Rough figures, taken from calculations and perturbed at random

HfO2 (Pca21, #29), V_Hf–Ti_Hf by approximate HSE06 hybrid DFT (remark: the host may rearrange around Ti_Hf–v_Hf(0); the host may rearrange around Ti_Hf–v_Hf(-1); Ti_Hf–v_Hf can rearrange into a lower defect) -> acceptor ionization energy (0/1-) 1.23 eV
wurtzite GaN (P63mc, #186), Sn_Ga–Li_Ga by approximate HSE06 hybrid DFT -> acceptor ionization energy (0/1-) 0.75 eV
wurtzite AlN (P63mc), Y on Al's site next to interstitial N by approximate HSE06 hybrid DFT -> (2+/1+) double donor level above the valence band 0.79 eV
monoclinic ZrO2, V_Zr–Cl_O by approximate HSE06 hybrid DFT (remark: Cl_O–v_Zr can rearrange into a lower defect) -> (1-/3-) transition level above the valence band 2.05 eV
4H-SiC (P63mc, #186), O_i–O_i by approximate HSE06 hybrid DFT (remark: O_i–O_i(+2) can rearrange into a lower defect) -> (2+/0) transition level above the valence band 0.22 eV
HfZrO4 (Pc), C on O's site next to F on O's site, an ordered alloy by approximate HSE06 hybrid DFT (remark: the host may rearrange around C_O–F_O(+5)) -> (5+/3+) transition level above the valence band 2.76 eV